Approximate values: calculated results with some random noise added.

Approximate HSE06 puts the binding energy E_b for Fermi level at the host's own trapped hole's level (> 0 is attractive) for a substitutional Al impurity at the Ti site paired with a substitutional Mg impurity at the Ti site in rutile (TiO2) (remark: sensitive to the host's soft mode; the host may rearrange around Al_Ti–Mg_Ti(+1)) at about 0.70 eV.
Evaluating the transition level ε(4+/0) measured down from the CBM for a substitutional S impurity at the O site paired with a substitutional Si impurity at the Hf site in m-HfO2 (remark: S_O–Si_Hf(+4) has rearranged away from the named sites; a level of S_O–Si_Hf may be missing) with approximate HSE06 gives 4.25 eV.
Next is a substitutional C impurity at the O site paired with a substitutional C impurity at the O site in monoclinic Ga2O3 (remark: C_O–C_O(+4) may not be converged; the host may rearrange around C_O–C_O(+4)), where approximate PBE0 puts the transition level ε(4+/2+) measured from the VBM at about 2.1 eV.
Estimated binding energy E_b for neutral defects (> 0 is attractive) for a substitutional Li impurity at the Zn site paired with interstitial H in zincite (ZnO) (remark: a level of Li_Zn(0) may be missing; Li_Zn probably holds its hole too weakly here) (approximate HSE06): about 4.13 eV.
The value we adopt for the approximate HSE06 with spin–orbit coupling conduction-band offset (GaP0.25Sb0.75 minus Zn0.25Cd0.75Se) of the ZnxCd1−xSe (x = 0.25)/GaP1−xSbx (x = 0.75) heterojunction grown on InP(110) (remark: this method failed a lab check: barrier for electrons) is about 0.65 eV.
Density functional theory with approximate r²SCAN puts the energy of segregation to the interface from within In0.5Ga0.5As for the S-on-As substitutional defect at the interface of In0.5Al0.5As on (001)-oriented In0.5Ga0.5As (1.44×10¹⁴ per cm²) at 0.1 eV.
Density functional theory with approximate HSE06 puts the metastable transition level ε(1-/2-) measured down from the CBM for a substitutional F impurity at the O site paired with a substitutional Mg impurity at the Al site in theta-Al2O3 at about 0.68 eV.
The free energy of grain boundary segregation obtained with approximate r²SCAN for the Cr impurity in Ni at T = 650 K is about -0.1 eV.
For interstitial Co diffusion in monoclinic ZrO2 (P21/c, triply positive, unpaired electrons: 2) (remark: If the spin changes on the way, to 4 unpaired electrons, the barrier in r2SCAN could be as low as 2.93 eV), approximate r²SCAN gives the upper bound on the 3D migration barrier as about 3.45 eV.
Note that the approximate HSE06 transition level ε(1+/0) measured down from the CBM for substitutional In paired with a vacancy in c-Si is about 0.9 eV.
Note on Zr3Fe on ZrO2 (remark: a learned potential made the glass): W_sep (unrelaxed) with approximate r²SCAN is 3.98 J/m2.
Applied to Mg in Pd at 650 K, approximate r²SCAN gives the grain boundary segregation energy for the lowest-energy site as -0.15 eV.
